GaAs0.6875Sb0.3125–AlAs0.875Sb0.125 heterointerface on CdTe(110) by ML-HSE06 with spin–orbit coupling (remark: this method failed a lab check) => barrier height for electrons going from the first layer to the second layer 0.68 eV
In0.125Ga0.875As/Al0.5625Ga0.4375As0.1875P0.8125 on ZnSe0.9375Te0.0625(001) by ML-HSE06 with spin–orbit coupling (remark: this method failed a lab check) => barrier height for electrons going from the first layer to the second layer 0.13 eV
Al0.1875Ga0.8125As–Si0.25Ge0.75 heterointerface on GaAs(001) by ML-HSE06 with spin–orbit coupling (remark: this method failed a lab check) => barrier height for electrons going from the first layer to the second layer -0.11 eV
InP–In0.6875Ga0.3125P heterointerface on GaAs(001) by ML-HSE06 with spin–orbit coupling (remark: this method failed a lab check) => barrier height for electrons going from the first layer to the second layer 0.14 eV
GaSb–In0.375Al0.1875Ga0.4375Sb heterointerface on GaP(001) by ML-HSE06 with spin–orbit coupling (remark: this method failed a lab check) => barrier height for electrons going from the first layer to the second layer -0.18 eV
AlP–GaAs0.8125P0.1875 heterointerface on Al0.5625Ga0.4375P(001) by ML-HSE06 with spin–orbit coupling (remark: this method failed a lab check) => barrier height for electrons going from the first layer to the second layer 0.59 eV
GaAs0.125Sb0.875–InSb heterointerface on InP(001) by ML-HSE06 with spin–orbit coupling (remark: this method failed a lab check) => barrier height for electrons going from the first layer to the second layer -0.36 eV
In0.75Al0.25P–Zn0.625Mg0.375S heterointerface on AlP(001) by ML-HSE06 with spin–orbit coupling (remark: this method failed a lab check) => barrier height for electrons going from the first layer to the second layer 0.25 eV
In0.4375Ga0.5625P–In0.0625Al0.8125Ga0.125P heterointerface on GaAs(001) by ML-HSE06 with spin–orbit coupling (remark: this method failed a lab check) => barrier height for electrons going from the first layer to the second layer -0.37 eV
AlAs0.8125P0.1875–AlP heterointerface on GaAs(001) by ML-HSE06 with spin–orbit coupling (remark: this method failed a lab check) => barrier height for electrons going from the first layer to the second layer -0.35 eV
GaAs–AlAs0.0625Sb0.9375 heterointerface on InP(001) by ML-HSE06 with spin–orbit coupling (remark: this method failed a lab check) => barrier height for electrons going from the first layer to the second layer 0.64 eV
CdS/GaAs0.0625Sb0.9375 on GaSb(001) by ML-HSE06 with spin–orbit coupling (remark: this method failed a lab check) => barrier height for electrons going from the first layer to the second layer 0.47 eV
Hg0.375Zn0.625S–In0.9375Al0.0625As0.75P0.25 heterointerface on InP(110) by ML-HSE06 with spin–orbit coupling (remark: this method failed a lab check) => barrier height for electrons going from the first layer to the second layer 0.24 eV
Zn0.1875Cd0.8125Se–Al0.875Ga0.125As heterointerface on In0.375Ga0.625As(001) by ML-HSE06 with spin–orbit coupling (remark: this method failed a lab check) => barrier height for electrons going from the first layer to the second layer 0.79 eV
In0.375Ga0.625Sb/In0.75Ga0.25As0.5625Sb0.4375 on GaSb(001) by ML-HSE06 with spin–orbit coupling (remark: this method failed a lab check) => barrier height for electrons going from the first layer to the second layer -0.53 eV
In0.75Al0.1875Ga0.0625Sb–Hg0.6875Mg0.3125Te heterointerface on CdTe(001) by ML-HSE06 with spin–orbit coupling (remark: this method failed a lab check) => barrier height for electrons going from the first layer to the second layer -0.24 eV
In0.6875Al0.3125As–InAs heterointerface on InP(001) by ML-HSE06 with spin–orbit coupling (remark: this method failed a lab check) => barrier height for electrons going from the first layer to the second layer -0.44 eV
In0.5Al0.5As0.6875P0.3125/Al0.125Ga0.875As0.4375Sb0.5625 on InP(001) by ML-HSE06 with spin–orbit coupling (remark: this method failed a lab check) => barrier height for electrons going from the first layer to the second layer -0.01 eV
In0.0625Ga0.9375As0.6875P0.3125–AlAs0.875P0.125 heterointerface on GaAs(110) by ML-HSE06 with spin–orbit coupling (remark: this method failed a lab check) => barrier height for electrons going from the first layer to the second layer 0.00 eV
InAs–In0.3125Al0.125Ga0.5625As0.25Sb0.75 heterointerface on In0.75Al0.25As(001) by ML-HSE06 with spin–orbit coupling (remark: this method failed a lab check) => barrier height for electrons going from the first layer to the second layer 0.76 eV
Al0.5Ga0.5N/In0.3125Ga0.6875N on AlN(0001) by ML-HSE06 with spin–orbit coupling (remark: this method failed a lab check) => barrier height for electrons going from the first layer to the second layer -1.46 eV
GaAs0.9375Sb0.0625/Zn0.1875Cd0.8125S on Si0.875Sn0.125(001) by ML-HSE06 with spin–orbit coupling (remark: this method failed a lab check) => barrier height for electrons going from the first layer to the second layer -0.39 eV
GaAs0.4375Sb0.5625–GaAs heterointerface on GaAs(001) by ML-HSE06 with spin–orbit coupling (remark: this method failed a lab check) => barrier height for electrons going from the first layer to the second layer -0.20 eV
AlAs0.4375P0.5625–Hg0.125Mg0.875S heterointerface on GaAs(001) by ML-HSE06 with spin–orbit coupling (remark: this method failed a lab check) => barrier height for electrons going from the first layer to the second layer -0.03 eV
In0.4375Ga0.5625As–In0.8125Al0.1875As heterointerface on In0.5Al0.5As(110) by ML-HSE06 with spin–orbit coupling (remark: this method failed a lab check) => barrier height for electrons going from the first layer to the second layer 0.16 eV
GaP/In0.125Al0.125Ga0.75P on Al0.5Ga0.5P(110) by ML-HSE06 with spin–orbit coupling (remark: this method failed a lab check) => barrier height for electrons going from the first layer to the second layer -0.15 eV
MgSe/ZnSe0.25Te0.75 on InP(001) by ML-HSE06 with spin–orbit coupling (remark: this method failed a lab check) => barrier height for electrons going from the first layer to the second layer 0.05 eV
In0.4375Al0.5625As–Al0.25Ga0.75As0.3125Sb0.6875 heterointerface on GaAs(001) by ML-HSE06 with spin–orbit coupling (remark: this method failed a lab check) => barrier height for electrons going from the first layer to the second layer 0.09 eV
In0.1875Al0.6875Ga0.125N–Cd0.0625Zn0.9375O heterointerface on GaN(10−10) by ML-HSE06 with spin–orbit coupling (remark: this method failed a lab check) => barrier height for electrons going from the first layer to the second layer -0.70 eV
AlAs–InP heterointerface on InP(001) by ML-HSE06 with spin–orbit coupling (remark: this method failed a lab check) => barrier height for electrons going from the first layer to the second layer -0.33 eV
GaAs0.75Sb0.25/Al0.1875Ga0.8125Sb on Si0.1875Ge0.8125(001) by ML-HSE06 with spin–orbit coupling (remark: this method failed a lab check) => barrier height for electrons going from the first layer to the second layer 0.10 eV
Al0.4375Ga0.5625As–In0.0625Ga0.9375As0.625Sb0.375 heterointerface on GaAs(001) by ML-HSE06 with spin–orbit coupling (remark: this method failed a lab check) => barrier height for electrons going from the first layer to the second layer -0.30 eV